# Learned estimates of DFT results for real and hypothetical materials

Task: estimate the ML-r²SCAN result for orthorhombic Sc6Ir5In (space group Immm).
Answer: plasma frequency 3.13 eV

Q: What does ML-r²SCAN give for a (010)-oriented surface of orthorhombic Tb3Ag3AlSi2 (space group Cmc2_1)?
A: The surface energy is 1.29 J/m2.

Q: What does ML-r²SCAN give for Li4Mg4Al3BSe12 (space group P21/c)?
A: The mean electron mass is 0.65 m_e.

Q: What does ML-r²SCAN give for tetragonal Ni2AlZn (space group P4/mmm)?
A: The shear modulus is 59 GPa.

Task: estimate the ML-r2SCAN+rVV10 result for amorphous hafnium zirconium calcium oxynitride (Zr/(Hf+Zr+Ca) = 0.14, Ca/(Hf+Zr+Ca) = 0.05, N/(N+O) = 0.75) (remark: a learned potential made the glass).
Answer: density 9.25 g/cm³

Task: estimate the ML-r2SCAN+rVV10 with HSE06 band edges result for monolayer HfSe2 on NbN(100) (remark: this method failed a lab check).
Answer: electron barrier 0.15 eV

Task: estimate the ML-r2SCAN+rVV10 result for a Cu2ZnGeTe4 (001)/cubic BN (110) junction (remark: this method failed a lab check).
Answer: work of separation 0.42 J/m²

Q: What does ML-r²SCAN give for a (010)-oriented surface of triclinic Cu8Ti15SbO40 (space group P1)?
A: The work function is 5.89 eV.

Q: What does ML-r2SCAN+rVV10 give for Pt (001) on TaN-ended TaN (10−11) (tungsten carbide type) (remark: this method failed a lab check)?
A: The work of separation is 4.42 J/m².

Task: estimate the ML-r2SCAN+D3 result for a-S0.57Ge0.24Te0.19 (remark: a learned potential made the glass).
Answer: formation energy -0.16 eV/atom

Task: estimate the ML model of a dielectric-dependent hybrid+SOC result for a PbHfO3/LaAlxGa1−xO3 (x = 0.5) heterostructure, strained to La0.5Bi0.5In0.5Y0.5O3 (001) (remark: this method failed a lab check).
Answer: electron barrier from the first layer into the second 0.96 eV

Q: What does ML-r2SCAN+U give for monoclinic Rb2ZnIrO4 (space group P2/m)?
A: The shear modulus is 35.5 GPa.

Q: What does ML-DD-RSH-CAM give for a Se_P center in orthorhombic MoFe2P12 (space group Pbcn) (remark: further charges may be stable)?
A: The transition level above valence band (+1/0) is 0.55 eV.

Q: What does ML-DD-RSH-CAM with spin-orbit coupling give for monoclinic ZnAg2ZrO4 (space group P2/c)?
A: The predicted band gap is 3.69 eV.

Task: estimate the ML-r²SCAN result for Ga0.69Sb0.31 amorphous alloy (remark: a learned potential made the glass).
Answer: static dielectric constant 24.5

Task: estimate the ML-r2SCAN+rVV10 with HSE06 band edges result for SiTe2 (0001)/Cu2SiSe3 (010) (remark: this method failed a lab check).
Answer: electron barrier 0.77 eV